Estimates, from a fitted model

ML-estimated fundamental band gap [eV]:
NbCoO₃: 2.10
Cu₂ZnSn₀.₄₄Ge₀.₅₆S₄: 1.81
Cd₂Si₂Mo₄As₆S₂₇: 1.84
CuBiPdS₃: 0.74
In₀.₀₂Ga₀.₉₈N: 3.18
trigonal Sn₁.₅₉Mn₀.₇₇₆Sr₁.₁₆₄Te₅ (space group #164): 0.59
RbBi₃(BrO₂)₂: 2.88
BiS0.9Se0.1Br: 1.83